Estimated by a model fitted to DFT

Cmcm FeAl6(001) on P63/mmc Sr(0001) by ML-r2SCAN+rVV10 → work of separation 1.8 J/m²
NdZn(111) [Pm-3m]/Na2Te(111) [Fm-3m] junction by ML-r2SCAN+rVV10 (remark: this method failed a lab check: work of separation) → work of separation 1 J/m²
LaAlO3(10-14) [R-3c]/C(110) [Fd-3m] junction by ML-r2SCAN+rVV10 → work of separation 1.2 J/m²
Ni3P(110) [I-4]/KCl(110) [Fm-3m] junction by ML-r2SCAN+rVV10 (remark: this method failed a lab check: work of separation) → work of separation 0.5 J/m²
Fm-3m Ir(100) on I-42m Cu2WS4(001) by ML-r2SCAN+rVV10 (remark: this method failed a lab check: work of separation) → work of separation 2 J/m²
K2Te(110) [Fm-3m]/NbFeSb(110) [F-43m] junction by ML-r2SCAN+rVV10 → work of separation 1 J/m²
ZnPtF6(01-12) [R-3]/AlInN2(010) [Pmc2_1] [wurtzite (10-10)] junction by ML-r2SCAN+rVV10 → work of separation 1.2 J/m²
Pmmn Ag3Sn(100) on F-43m InP(110) by ML-r2SCAN+rVV10 (remark: this method failed a lab check: work of separation) → work of separation 1 J/m²
HfIr3(100) [Pm-3m]/Ti2GaN(10-11) [P6_3/mmc] junction by ML-r2SCAN+rVV10 → work of separation 4.6 J/m²
TaSi2(0001) [P6_422]/ScPt3(111) [Pm-3m] junction by ML-r2SCAN+rVV10 → work of separation 4.4 J/m²
AgScO2(0001) [R-3m]/K2Te(111) [Fm-3m] junction by ML-r2SCAN+rVV10 → work of separation 1.5 J/m²
AgYTe2(001) [P-42_1m]/HfZrO4(001) [P-1] [baddeleyite (001)] junction by ML-r2SCAN+rVV10 → work of separation 1.1 J/m²
Sb(0001) [R-3m]/RbTmO2(0001) [R-3m] junction by ML-r2SCAN+rVV10 (remark: this method failed a lab check: work of separation) → work of separation 0.3 J/m²
AlSb(110) [F-43m]/GaN(100) [F-43m] junction by ML-r2SCAN+rVV10 → work of separation 2.7 J/m²
Zr2InN(0001) [P6_3/mmc]/PbS(110) [Fm-3m] junction by ML-r2SCAN+rVV10 (remark: this method failed a lab check: work of separation) → work of separation 2.9 J/m²
TaN(10-10) [P-62m]/LiAlGe(110) [F-43m] junction by ML-r2SCAN+rVV10 (remark: this method failed a lab check: work of separation) → work of separation 2.3 J/m²
RuO2(101) [P4_2/mnm]/TiH2(101) [I4/mmm] junction by ML-r2SCAN+rVV10 → work of separation 4.3 J/m²
LaCu2(10-10) [P6/mmm]/Cr3C2(100) [Pnma] junction by ML-r2SCAN+rVV10 → work of separation 3.2 J/m²
P63mc CdSe(10-10) on P63mc CdS(0001)A by ML-r2SCAN+rVV10 → work of separation 0.7 J/m²
NbSe2(0001) [P6_3/mmc]/ZrSi(001) [Cmcm] junction by ML-r2SCAN+rVV10 → work of separation 1.4 J/m²
NiSi(111) [Pnma]/Ir(100) [Fm-3m] junction by ML-r2SCAN+rVV10 → work of separation 5.2 J/m²
Im-3m Nb(110) on Fm-3m K2Se(111) by ML-r2SCAN+rVV10 (remark: this method failed a lab check: work of separation) → work of separation 0.5 J/m²
HfTe2(0001) [P-3m1]/Ca3GeO(011) [Imma] junction by ML-r2SCAN+rVV10 (remark: this method failed a lab check: work of separation) → work of separation 0.8 J/m²
P4/mmm CuAu(110) on Pm-3m CuAu3(100) by ML-r2SCAN+rVV10 → work of separation 2.9 J/m²